Predictions of a model fitted to DFT for real and hypothetical materials.

When orthorhombic Ra2AlF6 (space group Immm) is calculated with ML-r²SCAN, the hole mass is 6.5 m_e.
We ran ML-r2SCAN+rVV10 with HSE06 band edges on interstitial Os in OsSb2Se (space group P21/c) (in the growth that favours it most) (remark: further charges may be stable) and found that its formation energy with Fermi level in mid gap is 3.21 eV.
We ran an ML model of a learned potential on non-crystalline Ga–Ge–As–Te–Se (10 at.% Ga, 23 at.% Ge, 13 at.% As, 6 at.% Te and 48 at.% Se) and found that its density is 4.57 g/cm³.
We ran ML-r2SCAN+rVV10 on amorphous Al62N38 oxynitride with 50% N (remark: a learned potential made the glass) and found that its formation energy is -1.76 eV/atom.
When selenium diffusing interstitially in monoclinic CaRuSiSe5 (space group P2_1) (path: the easiest) is calculated with ML-r2SCAN on a learned potential's paths, the migration barrier is 0.45 eV.
We ran ML-r2SCAN+rVV10 with HSE06 band edges on the Nb(110)–MoS2 monolayer interface (remark: this method failed a lab check) and found that its electron barrier is 0.80 eV.
When the (101) facet of monoclinic Ba2InPbP (space group P2_1/m) is calculated with ML-r²SCAN, the work function is 2.87 eV.
We ran ML-HSE06 with spin–orbit coupling on SiGe (Ge fraction 0.75)/GaAsSb (Sb fraction 0.25) (substrate: GaAs(001)) (remark: this method failed a lab check) and found that its hole barrier from the first layer into the second is 0.01 eV.
We ran ML-HSE on Li31FeO8NCl15 (space group P4mm) and found that its estimated band gap is 3.25 eV.
When orthorhombic NiPt2Cu5 (space group Pbam) is calculated with ML-r²SCAN, the estimated band gap is 0.00 eV.
When non-crystalline NbTaWOx (Nb:Ta:W = 88:7:5) is calculated with ML-r2SCAN+rVV10 (remark: a learned potential made the glass), the density is 4.34 g/cm³.
When I4/mmm In(001) on Cm AlGa3N4(010) [wurtzite (11-20)] is calculated with ML-r2SCAN+rVV10 with HSE06 band edges (remark: this method failed a lab check), the electron barrier is 1.35 eV.
We ran ML-r²SCAN on Si in Co at 400 K and found that its free energy of segregation to grain boundaries is -0.31 eV.
When hexagonal DyZrMn2Co6Pt2 (space group P6/mmm) is calculated with ML-HSE (remark: 4f levels left out), the estimated band gap is 0.00 eV.
When P2_12_12_1 ZnO2H2(001) on top of Pnna GeAsSe(001) is calculated with ML-r2SCAN+rVV10 with HSE06 band edges, the valence offset (film less substrate) is -1.37 eV.
When the (010) surface of NaTi12B6Se6S6 (space group Cm) is calculated with ML-r²SCAN, the surface energy is 0.45 J/m2.